Properties predicted by machine learning for real and hypothetical materials.

* K₃LiMg₄Be₆F₂₄(010) (space group Pc, monoclinic): ML-r2SCAN meta-GGA surface energy σ 0.60 J/m²
* lanthanum cobalt boride (La₂Co₅B₄) (space group Fmmm, orthorhombic), (010) surface: ML-r2SCAN meta-GGA surface energy σ 1.60 J/m²
* MgZnSe2 (space group Pmc21), (210) surface: ML-r2SCAN meta-GGA surface energy σ 0.44 J/m²
* Cs4In2Se5 (space group P31m), (21-30) surface: ML-r2SCAN+rVV10 surface energy σ 0.28 J/m²